Surrogate-model predictions

## P21/m MoTe2(001) on P21/m V2O5(001)
estimated r2SCAN+rVV10 results
remark: this method failed a lab check: work of separation
W_sep: 0.33 J m⁻²

## Ca(111)/B-type pentoxide-structured Nb2O5(100)
estimated r2SCAN+rVV10 results
remark: this method failed a lab check: a work of adhesion's change between two substrates
W_sep: 2.28 J m⁻²

## Nb3Pt(100) (Pm-3n) on a C(110) (Fd-3m) substrate
estimated r2SCAN+rVV10 results
remark: this method failed a lab check: work of separation
W_sep: 4.91 J m⁻²

## TlI(010) (Cmcm) on a BeO(10-10) (P6_3mc) substrate
estimated r2SCAN+rVV10 results
W_sep: 0.46 J m⁻²

## YAg(100) (Pm-3m) on a SrPd2(110) (Fd-3m) substrate
estimated r2SCAN+rVV10 results
W_sep: 3.01 J m⁻²

## V2AlC(10-10) (P6_3/mmc) on a RbI(110) (Fm-3m) substrate
estimated r2SCAN+rVV10 results
remark: this method failed a lab check: work of separation
W_sep: 0.31 J m⁻²

## YH2(110) (Fm-3m) on a MgF2(110) (P4_2/mnm) substrate
estimated r2SCAN+rVV10 results
remark: this method failed a lab check: work of separation
W_sep: 0.96 J m⁻²

## PtGe2(110) (Pnnm) on a Sb(0001) (R-3m) substrate
estimated r2SCAN+rVV10 results
W_sep: 0.52 J m⁻²